Estimates, from a fitted model

Each compound, then its ML-estimated bulk modulus [GPa]
Zr$_{2}$GeC = 170
CoCl$_{2}$O$_{6}$ = 23
TiGe = 130
K$_{2}$SrH$_{4}$(SO$_{5}$)$_{2}$ = 31
Li$_{5}$TaO$_{5}$ = 90
LiYbCr$_{4}$O$_{8}$ = 160
TiBr$_{0.98}$Cl$_{0.02}$O = 32
La2HfO5 (P21/c) = 130
Mg$_{0.95}$Sr$_{0.05}$S = 74
Hf$_{7}$C$_{8}$ = 240
MgFeTeS = 48
SeF$_{6}$ (Im$\bar{3}$m, No. 229) = 6.0
Ca(OsSb3)4 = 110
AlCuCrCo = 150
Co$_{0.215}$Fe$_{0.6096}$Mn$_{0.1524}$O = 150
Zr$_{3}$N = 140
SrFe2 = 60
SmOI = 38
(NH4)2RuCl6 = 15
Nd$_{2.7}$Eu$_{0.3}$Ga$_{5}$O$_{12}$ (Ia$\bar{3}$d, No. 230) = 170
Bi$_{2}$P$_{6}$Pt$_{3}$S$_{21}$ = 26
SiWO$_{4}$ = 170
Zr(Mo$_{3}$S$_{4}$)$_{2}$ = 100
Na$_{3}$AgMoO$_{5}$ = 49
Gd$_{2.91}$Y$_{0.09}$BWO$_{9}$ = 130
AlF$_{6}$In = 24
Ca$_{5}$Pt$_{3}$ = 58
K$_{3}$Sc$_{3}$HgF$_{14}$ = 49
ScCrSb3 = 78
CsK$_{3}$CuBr$_{6}$ = 13
Ce$_{0.0384}$La$_{0.9216}$MnO$_{3}$ = 130
BaH$_{6}$ = 20